Values estimated by a neural network for known or invented materials (not calculations)

We ran ML-RPBE on the (20-21) face of CPd (#187) and found that its RPBE ΔE_ads(*H) is -0.50 eV.

We ran ML-LDA on the (10-11) face of HfSi2 (#191) and found that its work function φ is 4.58 eV.

We ran ML-r2SCAN on a Pd3In/amorphous HfO2 gate stack (remark: a learned potential made the glass; this method failed a lab check) and found that its effective work function (EWF) is 4.56 eV.

We ran ML-r2SCAN on Ag2GeIn2S6 (#9) (evaluated at temperature T = 300 K) and found that its lattice thermal conductivity κ_pure of isotopically pure material is 0.62 W/m-K.